# Predictions of a model fitted to DFT for known or invented materials (not simulated directly)

crystal; symmetry; theory; result
ordered Ta0.5Nb0.5O2; P2/c, monoclinic; ML-r²SCAN; energy of formation -2.83 eV per atom
GePt2Ti; Cmcm, orthorhombic; ML-r²SCAN; plasma frequency 3.19 eV